Estimates, from a fitted model

Table. ML-estimated bulk modulus [GPa].
osmium disilicide is 220
Y<sub>0.99</sub>Ca<sub>0.01</sub>CrO<sub>3</sub> is 200
SrFe2Sn9 is 62
B<sub>2</sub>Gd is 150
EuTiTe<sub>3</sub> is 35
Sr2CaCu2(YO4)2 is 120
C2/m NdGdO<sub>3</sub> is 140
Pnma FePb is 60
LaSiO<sub>3</sub>H is 79
BNO<sub>4</sub> is 18
Tl2Ti5S13 is 39
HAg<sub>3</sub>(TiO<sub>3</sub>)<sub>2</sub> is 110
YTi<sub>2</sub> is 72
Ir<sub>0.2</sub>Co<sub>0.8</sub> is 210
Al<sub>0.08</sub>Ga<sub>0.92</sub> is 61
CsAg<sub>3</sub>W<sub>5</sub>O<sub>17</sub> is 75